Compound  Symmetry  Theory  ΔEf [eV/atom]
CdI2  R-3  ML-r²SCAN  -0.7